Surrogate-model predictions for real and hypothetical materials (not calculations)

Task: estimate the ML model of a dielectric-dependent hybrid + spin-orbit coupling result for the Pb0.5Ba0.5SnO3/PbZrO3 heterojunction on K0.5Ag0.5TaO3(001) (remark: this method failed a lab check).
Answer: band offset VBM(first layer) − VBM(second layer) -0.76 eV

Q: What does an ML model of a dielectric-dependent hybrid + spin-orbit coupling give for LaAl0.5Lu0.5O3/La0.5Bi0.5Sc0.5Lu0.5O3 on KNbO3(001) (remark: this method failed a lab check)?
A: The band offset VBM(first layer) − VBM(second layer) is -0.68 eV.

Task: estimate the ML model of a dielectric-dependent hybrid + spin-orbit coupling result for Ba0.5Ca0.5HfO3/Sr0.5Pb0.5Hf0.25Ti0.75O3 on KTaO3(001) (remark: this method failed a lab check).
Answer: band offset VBM(first layer) − VBM(second layer) -1.31 eV

Task: estimate the ML model of a dielectric-dependent hybrid + spin-orbit coupling result for PbZr0.75Ti0.25O3/SrHfO3 on SrTiO3(001) (remark: this method failed a lab check).
Answer: band offset VBM(first layer) − VBM(second layer) 1.37 eV